Estimated by a model fitted to DFT

formula & theory & remark & result \\
\hline
indium(101) coating on titanium disilicide (111) (C49 structure) & ML-r²SCAN+rVV10 & this method has passed no lab check, and failed one on pairs that react & reversible work per unit area to separate the interface into two free surfaces 1.35 J m⁻² \\
P4/mbm Nb₃Si₂(100)/Cmcm Zr₃AlN(021) & ML-r²SCAN+rVV10 & - & work per unit area to separate the interface into two free surfaces 3.7 J m⁻² \\